Estimates for ideal, clean interfaces

L12 ThRh3 (100) on fcc Pd (110)
functional: ML-estimated r2SCAN+rVV10
W_sep: 4.24 J m⁻²

C2/m Nb6C5(11-1) on P-6m2 ZrTe(10-11)
functional: ML-estimated r2SCAN+rVV10
W_sep: 2.99 J m⁻²

Heusler Co2FeGa (100) on cubic CdTe (100)
functional: ML-estimated r2SCAN+rVV10
remark: this method failed a lab check: work of separation
W_sep: 1.71 J m⁻²

tetragonal Y2BiO2 (101) on tetragonal CuBSe2 (110)
functional: ML-estimated r2SCAN+rVV10
remark: this method failed a lab check: work of separation
W_sep: 0.74 J m⁻²

hexagonal Ti (10-10) on cubic Pd3Sn (111)
functional: ML-estimated r2SCAN+rVV10
W_sep: 3.92 J m⁻²

Sr (001)/NbO (110) interface
functional: ML-estimated r2SCAN+rVV10
remark: this method has passed no lab check, and failed one on pairs that react
W_sep: 1.72 J m⁻²

rhombohedral SrCN2 (01-12) on tetragonal InGaP2 (100) [zincblende (110)]
functional: ML-estimated r2SCAN+rVV10
W_sep: 0.98 J m⁻²

Fm-3m Na2O(111) on P63/mmc InSe(0001)
functional: ML-estimated r2SCAN+rVV10
W_sep: 0.33 J m⁻²

hexagonal HfB2 (10-11) on fcc Ag (111)
functional: ML-estimated r2SCAN+rVV10
W_sep: 2.27 J m⁻²

C2/m Nb6C5(021) on Im-3m Na(110)
functional: ML-estimated r2SCAN+rVV10
W_sep: 1.32 J m⁻²

cubic ScB12 (111) on α-Mg3Sb2 (0001)
functional: ML-estimated r2SCAN+rVV10
remark: this method failed a lab check: work of separation
W_sep: 1.93 J m⁻²

P4/mmm NbIr(100) on Fm-3m ErAs(100)
functional: ML-estimated r2SCAN+rVV10
W_sep: 2.86 J m⁻²

cubic ScPt3 (100) on hexagonal WS2 (0001)
functional: ML-estimated r2SCAN+rVV10
remark: this method failed a lab check: work of separation
W_sep: 1.33 J m⁻²

fcc Au (100) on tetragonal AgGaS2 (103)
functional: ML-estimated r2SCAN+rVV10
remark: this method failed a lab check: work of separation
W_sep: 1.14 J m⁻²

cubic NaCl (100) on tetragonal Cu2HgSiTe4 (103)
functional: ML-estimated r2SCAN+rVV10
W_sep: 0.25 J m⁻²

C15 HfMo2 (110) on cubic Xe (111)
functional: ML-estimated r2SCAN+rVV10
remark: this method failed a lab check: work of separation
W_sep: 0.36 J m⁻²